Surrogate-model predictions

- α-quartz SiO2, Fe on Si's site next to Mg on Si's site: surrogate HSE06 binding energy (positive if they attract) (Fe_Si(0) + Mg_Si(0) → Fe_Si–Mg_Si(0)) 1.96 eV
- zinc-blende GaAs, P on the As site beside F on the As site: estimated HSE06 binding energy evaluated at the valence band's top 0.11 eV
- β-Ga2O3, complex of substitutional F on the O sublattice and interstitial Cu: surrogate HSE06 charge-neutral pair binding energy 0.96 eV
- monoclinic HfO2, Ag on Hf's site next to a vacancy of Hf: ML-HSE06 complex binding energy, Ag_Hf(-2) + v_Hf(-1) → Ag_Hf–v_Hf(-3) 1.02 eV
- h-BN [P63/mmc], Se on N's site next to interstitial K: ML-HSE06 E_B (neutral) 2.58 eV
- 3C-SiC [F-43m], N_i-O_i pair: surrogate HSE06 charge-conserving binding energy for N_i(+1) + O_i(+1) → N_i–O_i(+2) 1.7 eV
- diamond-cubic Ge [Fd-3m], Te_Ge substitutional defect next to an interstitial Be atom: estimated HSE06 stabilization energy of the pair in Te_Ge(+2) + Be_i(0) → Te_Ge–Be_i(+2) 0.56 eV
- Hf0.5Zr0.5O2 in hafnia's polar orthorhombic form, with Hf and Zr in alternate (001) planes, one W atom in place of a host Hf atom and substitutional In on the Hf site on neighbouring sites: ML-estimated HSE06 defect-pair binding energy for In_Hf(-1) + W_Hf(+1) → In_Hf–W_Hf(0) 0.27 eV
- silicon, K on Si's site next to interstitial Si: ML-estimated HSE06 pair binding energy (K_Si(-1) + Si_i(0) → K_Si–Si_i(-1)) 2.86 eV
- sapphire (Al2O3), Br on O's site next to Ca on Al's site: ML-predicted HSE06 binding energy of the -2 complex 0.27 eV
- HfSiO4 [I41/amd], Fe substituting for Hf next to the F_O substitutional defect: ML-HSE06 binding energy (attraction positive) for F_O(+1) + Fe_Hf(+1) → F_O–Fe_Hf(+2) -0.23 eV
- diamond (C), Cr at a site normally held by C directly beside interstitial F: surrogate HSE06 stabilization energy of the pair in Cr_C(0) + F_i(-1) → Cr_C–F_i(-1) 1.02 eV
- wurtzite BeO, Ba_Be-Li_Be pair: ML-predicted HSE06 complex binding energy, Ba_Be(+1) + Li_Be(0) → Ba_Be–Li_Be(+1) 1.27 eV
- 2H-AlN, Sb on Al's site next to Ti on Al's site: ML-estimated HSE06 binding energy (positive if they attract) (Sb_Al(0) + Ti_Al(-1) → Sb_Al–Ti_Al(-1)) 0.71 eV
- m-ZrO2, Ge atom occupying a Zr site next to a Co atom at an interstitial site: surrogate HSE06 binding energy of the complex formed via Ge_Zr(-2) + Co_i(-1) → Ge_Zr–Co_i(-3) 0.35 eV
- rutile SnO2, B on Sn's site next to Nb on Sn's site: ML-HSE06 binding energy (positive if they attract) (B_Sn(+1) + Nb_Sn(+1) → B_Sn–Nb_Sn(+2)) 0.11 eV